# Estimates from a network trained on simulations for materials that may not exist (not calculations)

compound, space group, method, daylight through a 10 nm film [%]
Ir₄PtZn₅, P4/mmm, ML-r2SCAN meta-GGA, 32
La2RuCrB2N2, P-4m2, ML-r2SCAN meta-GGA, 33
Ca₃La₄S₈, C2/m, ML-r2SCAN meta-GGA, 90
In₇Sn, Fm3̄m, ML-r2SCAN meta-GGA, 13
Y2Zr3In3Fe3Ir3, P3m1, ML-r2SCAN meta-GGA, 26
Tc₂Ru₃Pt, P4/mmm, ML-r2SCAN meta-GGA, 8.5
NbWGe, P-62m, ML-r2SCAN meta-GGA, 15
W₂RhIr₂Si₅, Imm2, ML-r2SCAN meta-GGA, 28
BaYMg₁₀, P3₁, ML-r2SCAN meta-GGA, 25
Sr₂ScAg₂, Cmcm, ML-r2SCAN meta-GGA, 46
CoNi3Cu, R3m, ML-r2SCAN meta-GGA, 22
YThPaAs₄, I2₁2₁2₁, ML-r2SCAN+rVV10, 29
TlMgGa₃, Cmcm, ML-r2SCAN meta-GGA, 11
Ti₃NiIr₂Au₂Al, Amm2, ML-r2SCAN meta-GGA, 17
Mg₂Ag₆Pd₉Pt, P3m1, ML-r2SCAN meta-GGA, 29
Y2Pt3P, Fmmm, ML-r2SCAN meta-GGA, 28
Rh₂PtZn₉, P4/mmm, ML-r2SCAN meta-GGA, 39
LaRh₄CuGa₂, R3̄m, ML-r2SCAN meta-GGA, 22
BiTe2, P4/m, ML-r2SCAN meta-GGA, 19
Ca₄Fe₆Ag₂Rh₉, Pmmn, ML-r2SCAN meta-GGA, 20
NbS₅, F4̄3m, ML-r2SCAN meta-GGA, 57
ScIr₄Pd₆Pt₅O, I4̄m2, ML-r2SCAN meta-GGA, 18
ordered ZnGa₁.₅Al₃.₅, P2/m, ML-r2SCAN meta-GGA, 8.6
Sr₅RuZn₄, P4/mmm, ML-r2SCAN meta-GGA, 40